Sr2SnTe3 in P63/m by ML-r2SCAN+rVV10 → hole mass 0.66 m_e
Cs2Li9Ta2AlH24 in P-3m1 by ML-r2SCAN → hole mass 2.10 m_e
BaCeWN4 in R-3m by ML-r2SCAN → hole mass 1.62 m_e
Rb8MgCd7P8 in P63/mmc by ML-r2SCAN+rVV10 → hole mass 0.79 m_e